These calculated values have been blurred a little, so none is exact.

The short answer is that the approximate HSE06 + spin-orbit coupling valence band offset ΔE<sub>v</sub> (positive if lower in Al<sub>0.5625</sub>Ga<sub>0.4375</sub>P<sub>0.6875</sub>Sb<sub>0.3125</sub>) for the junction between GaAs and Al<sub>0.5625</sub>Ga<sub>0.4375</sub>P<sub>0.6875</sub>Sb<sub>0.3125</sub> (substrate: GaAs(001)) is 0.17 eV.
The value we adopt for the approximate HSE06 + spin-orbit coupling valence band offset ΔE<sub>v</sub> (positive if lower in In<sub>0.875</sub>Al<sub>0.125</sub>Sb) of the junction between In<sub>0.5625</sub>Ga<sub>0.4375</sub>Sb and In<sub>0.875</sub>Al<sub>0.125</sub>Sb (substrate: InAs<sub>0.3125</sub>Sb<sub>0.6875</sub>(001)) is -0.10 eV.
Property: valence band offset ΔE<sub>v</sub> (positive if lower in In<sub>0.625</sub>Ga<sub>0.375</sub>As); system: the junction between InAs<sub>0.5</sub>P<sub>0.5</sub> and In<sub>0.625</sub>Ga<sub>0.375</sub>As (substrate: InP(001)); approximate HSE06 + spin-orbit coupling value: -0.21 eV.
Evaluating the valence band offset ΔE<sub>v</sub> (positive if lower in GaN) for In0.125Al0.75Ga0.125N/GaN on GaN(0001) (remark: this method failed a lab check: barrier for holes) with approximate HSE06 + spin-orbit coupling gives -0.38 eV.
Based on approximate HSE06 + spin-orbit coupling, the valence band offset ΔE<sub>v</sub> (positive if lower in InP) for the junction between ZnSe<sub>0.75</sub>Te<sub>0.25</sub> and InP (substrate: InP(110)) is estimated at -0.07 eV.
The table lists the approximate dielectric-dependent hybrid + spin-orbit coupling valence band offset ΔE<sub>v</sub> (positive if lower in BaSnO<sub>3</sub>) for AgTaO3/BaSnO3 on NdScO3(001) as about 1.16 eV.
For a system consisting of the junction between GaSb and CdS<sub>0.0625</sub>Se<sub>0.9375</sub> (substrate: GaSb(110)), the approximate HSE06 + spin-orbit coupling valence band offset ΔE<sub>v</sub> (positive if lower in CdS<sub>0.0625</sub>Se<sub>0.9375</sub>) is 1.54 eV.
In the case of the junction between AlP and GaP (substrate: Al<sub>0.25</sub>Ga<sub>0.75</sub>P(001)), the valence band offset ΔE<sub>v</sub> (positive if lower in GaP) from approximate HSE06 + spin-orbit coupling is about -0.87 eV.
Approximate HSE06 + spin-orbit coupling | Si/Si0.65625Ge0.34375 on Si0.9375Ge0.0625(001) | valence band offset ΔE<sub>v</sub> (positive if lower in Si<sub>0.65625</sub>Ge<sub>0.34375</sub>) | about -0.34 eV
